Crystal & Space group & Method & Hole mass [m_e] \\
\hline
Cu$_6$GdLa$_{17}$O$_{36}$ & P$\bar{1}$, triclinic & ML-r2SCAN+U & 4 \\
Ra$_3$As$_2$O$_8$ & R$\bar{3}$m, rhombohedral & ML-r2SCAN meta-GGA & 5 \\
Sr2LuSbO6 & R-3 & ML-r2SCAN meta-GGA & 2.2 \\
TiGd$_2$Ba$_3$O$_8$ & Ama2, orthorhombic & ML-r2SCAN+U & 4 \\
LaO$_2$ & Cmce, orthorhombic & ML-r2SCAN meta-GGA & 2.1 \\
calcium hexafluorosilicate & P321 & ML-r2SCAN meta-GGA & 16 \\
GaInNb$_2$ThCs$_6$Cl$_{22}$ & P1, triclinic & ML-r2SCAN+rVV10 & 18 \\
yaroshevskite (V$_4$Cu$_9$O$_{18}$Cl$_2$) & - & ML-r2SCAN+U & 7 \\
Mn$_2$CaSrO$_6$ & I$\bar{4}$2m, tetragonal & ML-r2SCAN+U & 2.0 \\
YLiCsCl$_5$ & C2/c, monoclinic & ML-r2SCAN+rVV10 & 5 \\
MnLuCsO$_3$ & Cmcm, orthorhombic & ML-r2SCAN+U & 6 \\
H$_{22}$C$_{28}$Se$_2$O$_7$ & P$\bar{1}$, triclinic & ML-r2SCAN+rVV10 & 9 \\
Sc(SeO3)(OH) & P-1 & ML-r2SCAN+U & 4 \\
Mg$_4$YbF$_7$ & Imm2, orthorhombic & ML-r2SCAN meta-GGA & 11 \\
Rb$_3$CaCO$_7$As & P2$_1$/m, monoclinic & ML-r2SCAN meta-GGA & 17 \\
Lu6NiI10 & P-1 & ML-r2SCAN+rVV10 & 1.5 \\
Rb$_2$Na$_4$P$_6$O$_{18}$·6H$_2$O & P$\bar{1}$, triclinic & ML-r2SCAN meta-GGA & 28 \\
GaCrF5 & C2/c & ML-r2SCAN+U & 11 \\
Pt$_2$BrCl & R3m, rhombohedral & ML-r2SCAN+rVV10 & 1.0 \\
Na$_3$Ac$_9$O$_{27}$B$_8$ & P$\bar{6}$2m, hexagonal & ML-r2SCAN meta-GGA & 5 \\
Tl$_6$ZrRbBr$_7$Cl$_4$ & C2/m, monoclinic & ML-r2SCAN+rVV10 & 1.1 \\
Tl2TcI2Cl4 & C2/m & ML-r2SCAN+rVV10 & 1.8 \\
Rb3VO3Se & R3c & ML-r2SCAN meta-GGA & 15 \\
FeMgCa$_2$N$_3$ & Cmcm, orthorhombic & ML-r2SCAN meta-GGA & 1.8 \\